ML estimates for real and hypothetical materials (not calculations).

With ML-HSE, we obtain for Cr4Ba15Si2B12O43 (No. 5) a predicted band gap of 4.63 eV.
With ML-r2SCAN+rVV10, we obtain for amorphous Si66Mg34 oxynitride with 15% N (remark: a learned potential made the glass) an E of 105 GPa.
Calculations on monolayer InSe on PtTe with ML-r2SCAN+rVV10 yield an unrelaxed work of separation W_sep of 0.31 J/m^2.
With ML-r²SCAN, we obtain for SiGe(001) covered by Mo3Ge an interfacial energy of 1.32 J/m^2.